Estimated by a model fitted to DFT

Q: What does ML-predicted r2SCAN+rVV10 give for LaTaO4(100)/Ag2BaS2(0001)?
A: The work of separation is 0.8 J/m^2.

Task: estimate the ML-predicted r2SCAN+rVV10 result for P63/m Ti3Se4(10-10) on Pm-3n Mo3Si(100).
Answer: work of separation 2.46 J/m^2

Task: estimate the ML-predicted r2SCAN+rVV10 result for Cu2ZnSnS4(100)/BiO2(100).
Answer: work of separation 0.28 J/m^2

Task: estimate the ML-predicted r2SCAN+rVV10 result for Pmmn RuB2(001) on Pnma Sr2Sn(001) (remark: this method failed a lab check: work of separation).
Answer: work of separation 2.24 J/m^2

Task: estimate the ML-predicted r2SCAN+rVV10 result for CuCl(110)/Y3TaO7(100).
Answer: work of separation 0.36 J/m^2

Task: estimate the ML-predicted r2SCAN+rVV10 result for BiI3(01-12)/LaAsTe(001).
Answer: work of separation 0.83 J/m^2

Task: estimate the ML-predicted r2SCAN+rVV10 result for SrMg(111)/Ba5Nb4O15(0001) (remark: this method failed a lab check: work of separation).
Answer: work of separation 2.17 J/m^2

Q: What does ML-predicted r2SCAN+rVV10 give for Ga4GeO8(20-1)/AlSb(111)A?
A: The work of separation is 1.29 J/m^2.